# Predictions of a model fitted to DFT (not calculations)

When LaW on an a-Al2O3 substrate is calculated with ML-r2SCAN (remark: a learned potential made the glass; this method failed a lab check), the effective work function of the metal on the dielectric is 3.35 eV. When largely disordered BeW on amorphous HfSiO4 with 7 O/nm² between them is calculated with ML-r2SCAN (remark: a learned potential made the glass; this method failed a lab check), the effective work function of the metal on the dielectric is 4.64 eV. We ran ML-r2SCAN on Ta3W on an a-ZrO2 substrate, interfacial oxygen 2 nm⁻² (remark: a learned potential made the glass; this method failed a lab check) and found that its effective work function of the metal on the dielectric is 3.91 eV. When largely disordered BeLa on amorphous ZrO2 is calculated with ML-r2SCAN (remark: a learned potential made the glass; this method failed a lab check), the effective work function of the metal on the dielectric is 3.52 eV.